Task: estimate the ML model of a dielectric-dependent hybrid with spin–orbit coupling result for the junction between KxAg1−xTaO3 (x = 0.5) and LaScO3, coherently strained to (001)-oriented Ba0.5Sr0.5TiO3 (remark: this method failed a lab check).
Answer: hole barrier from the first layer into the second 0.18 eV

Task: estimate the ML model of a dielectric-dependent hybrid with spin–orbit coupling result for the junction between BaHfxGe1−xO3 (x = 0.5) and SrZrO3, coherently strained to (001)-oriented CaZrO3 (remark: this method failed a lab check).
Answer: hole barrier from the first layer into the second 0.16 eV

Task: estimate the ML model of a dielectric-dependent hybrid with spin–orbit coupling result for the junction between PbTiO3 and PbTixGe1−xO3 (x = 0.75), coherently strained to (001)-oriented LaAl0.5Ga0.5O3 (remark: this method failed a lab check).
Answer: hole barrier from the first layer into the second 0.04 eV

Q: What does an ML model of a dielectric-dependent hybrid with spin–orbit coupling give for β-Al0.75Ga1.25O3/β-Al0.25In0.5Ga1.25O3 on β-Al0.25In0.25Ga1.5O3(−201) (remark: this method failed a lab check)?
A: The hole barrier from the first layer into the second is -0.39 eV.

Task: estimate the ML model of a dielectric-dependent hybrid with spin–orbit coupling result for the junction between β-(AlxGa1−x)2O3 (x = 0.125) and β-Al0.75In0.5Ga0.75O3, coherently strained to (010)-oriented β-Al0.5Ga1.5O3 (remark: this method failed a lab check).
Answer: hole barrier from the first layer into the second -0.06 eV

Task: estimate the ML model of a dielectric-dependent hybrid with spin–orbit coupling result for the junction between β-Al1.25In0.25Ga0.5O3 and β-(AlxGa1−x)2O3 (x = 0.75), coherently strained to (−201)-oriented β-In0.5Ga1.5O3 (remark: this method failed a lab check).
Answer: hole barrier from the first layer into the second 0.17 eV

Task: estimate the ML model of a dielectric-dependent hybrid with spin–orbit coupling result for the junction between NaTaO3 and NaSbO3, coherently strained to (001)-oriented LaAlO3 (remark: this method failed a lab check).
Answer: hole barrier from the first layer into the second 0.60 eV

Task: estimate the ML model of a dielectric-dependent hybrid with spin–orbit coupling result for β-Al0.75Ga1.25O3/β-Al0.5In0.25Ga1.25O3 on β-In0.25Ga1.75O3(010) (remark: this method failed a lab check).
Answer: hole barrier from the first layer into the second -0.05 eV

Task: estimate the ML model of a dielectric-dependent hybrid with spin–orbit coupling result for the junction between KxAg1−xNbO3 (x = 0.5) and KNbO3, coherently strained to (001)-oriented PrScO3 (remark: this method failed a lab check).
Answer: hole barrier from the first layer into the second 0.19 eV

Task: estimate the ML model of a dielectric-dependent hybrid with spin–orbit coupling result for the junction between Y0.5Bi0.5Sc0.5In0.5O3 and KTaxNb1−xO3 (x = 0.25), coherently strained to (001)-oriented BiScO3 (remark: this method failed a lab check).
Answer: hole barrier from the first layer into the second 0.66 eV

Task: estimate the ML model of a dielectric-dependent hybrid with spin–orbit coupling result for the junction between KSbO3 and PbTiO3, coherently strained to (001)-oriented PrScO3 (remark: this method failed a lab check).
Answer: hole barrier from the first layer into the second -1.33 eV

Task: estimate the ML model of a dielectric-dependent hybrid with spin–orbit coupling result for the junction between PbZrxTi1−xO3 (x = 0.25) and NaxAg1−xTaO3 (x = 0.5), coherently strained to (001)-oriented KNbO3 (remark: this method failed a lab check).
Answer: hole barrier from the first layer into the second 0.61 eV